Values estimated by a neural network for known or invented materials.

1. IrKCs2H6 in I4/mmm, No. 139: ML-r2SCAN compression modulus 18.5 GPa